Machine-learning estimates, not calculations

c-boron nitride, complex of substitutional Sr on the B site and the N vacancy
functional: ML-estimated DFT-HSE06
Eb for neutral pair from neutral constituents (positive = bound): 7.26 eV

fluorite-type nickel disilicide, diffusion of interstitial F
functional: ML-DFT-r2SCAN
migration barrier: 0.72 eV